Throughout this document, values are a machine-learned model's estimates of what the named functional would produce, not calculations or measurements. Some random noise has been added.

The value we adopt for the estimated HSE06 pair stabilization energy (energy saved by combining two neutral defects into a neutral complex) of a single Nb adatom immediately neighbouring Se on the S sublattice in 1L MoS2 is 0.2 eV.
Estimated HSE06 predicts the cumulative binding energy for a vacant site bordered by two S and two N in substitutional positions in diamond cubic Si (Fd-3m) (remark: all defects neutral) to be 10.78 eV.
The estimated r2SCAN bulk-to-interface transfer energy (dopant energy at the best interface site minus that in the semiconductor) for the Sn-on-Si substitution in the interfacial region of CoSi2/Si(110) (remark: an idealized interface) is -0.3 eV.
For a vacant site bordered by three B in substitutional positions in α-Ge with the H interstitial attached, we find the estimated HSE06 interstitial trapping energy (energy before capture minus energy after, neutral charge states throughout) to be 3.1 eV.
The short answer is that the estimated r2SCAN interfacial segregation energy (energy at the preferred interface site, taking the semiconductor interior as zero) for W at an interstitial site at the buried interface of Y5Ge3 (Mn5Si3 type)-covered Si(111) (remark: an idealized interface) is about -2.4 eV.
